GaAs0.125P0.875/Al0.375Ga0.625As0.375P0.625 on GaAs0.9375Sb0.0625(001) was studied in ML-HSE06 + spin-orbit coupling (remark: this method failed a lab check), where its hole barrier from the first layer into the second equals 0.16 eV. melt-quenched amorphous 38.9Nb2O5·44.4SiO2·16.7TeO2 was studied in ML-r2SCAN+rVV10 (remark: a learned potential made the glass), where its Young's modulus equals 60 GPa. Within ML-HSE06 + spin-orbit coupling, the Hg0.25Zn0.5625Cd0.1875Se0.4375Te0.5625–In0.6875Al0.3125As0.6875P0.3125 heterointerface, coherently strained to (001)-oriented ZnSe (remark: this method failed a lab check) is found to have an electron barrier from the first layer into the second of 0.12 eV. A neutral sulfur monovacancy in BaInLiS3 [Cmcm] (S-rich) was studied in ML-r²SCAN, where its defect formation energy equals 2.49 eV. The (101) surface of YAl3N4 [Pmn21] was studied in ML-r²SCAN, where its ionization energy equals 4.04 eV. Cobalt on the titanium site in O8Pb2Ti3 [C2/m] was studied in ML-DD-RSH-CAM (remark: further charges may be stable), where its transition level above valence band (+1/0) equals 0.02 eV. The (010) face of Ge5La2Zn3 [Cmmm] was studied in ML-r²SCAN, where its work function equals 4.43 eV. Within ML-r2SCAN+U+rVV10, I2NiO8 [R-3] is found to have a shear modulus of 27.5 GPa. Ag2Al9Pt2ScTa4 [C2/m] was studied in ML-r²SCAN, where its phonon-limited resistivity at 300 K equals 31.3 μΩ cm. Within ML-r²SCAN, a-SiO2/(Cs,B)O_x/a-HfO2 (Cs:B = 75:25 in the interlayer) (remark: a learned potential made the glass; this method failed a lab check; the HfO2 is largely crystalline) is found to have a threshold shift of -1.953 V. melt-quenched amorphous 71SiO2·20.6Y2O3·8.4Al2O3 was studied in ML-r²SCAN (remark: a learned potential made the glass), where its formation energy equals -3.23 eV/atom. Selenium on the arsenic site in AsBaLi [P-6m2] (in the growth that favours it most) was studied in ML-r2SCAN+rVV10 with HSE06 band edges (remark: further charges may be stable), where its formation energy with Fermi level in mid gap equals -0.06 eV.